Machine-learning estimates, not calculations

ferroelectric orthorhombic HfO2, nearest-neighbour pair of an interstitial Na atom and a single Cu interstitial by surrogate HSE06 (remark: shallow levels aren't counted) -> -2/-4 ionization level above the VBM 6.05 eV